Estimates for ideal, clean interfaces

With estimated r2SCAN+rVV10, we obtain for a film of tetragonal dititanium nitride (111) on tetragonal zinc gallium selenide (100) (remark: this method failed a lab check: work of separation) a work of separation of 2.01 J/m². Calculations on a film of orthorhombic silver thiophosphate (010) on tetragonal copper gallium diselenide (101) with estimated r2SCAN+rVV10 yield a work of separation of 0.36 J/m².